Estimated by a model fitted to DFT

Compound & Space group & Case & Method & Result \\
\hline
monoclinic HfO2 & P21/c & In on Hf's site next to interstitial N & estimated HSE06 & binding energy (positive if they attract) (In_Hf(0) + N_i(+3) → In_Hf–N_i(+3)) 0.9 eV \\
4H-SiC & - & fluorine–fluorine complex (F$_{C}$–F$_{C}$) & ML-HSE06 & binding energy (positive if they attract) (F_C(-1) + F_C(0) → F_C–F_C(-1)) 2.27 eV \\